Estimated by a model fitted to DFT

surrogate HSE06 run on SiC (space group P63mc), substitutional Fe on the Si sublattice diffusing with a Si vacancy, q = -1, 4H finished: long-range migration barrier = 3.88 eV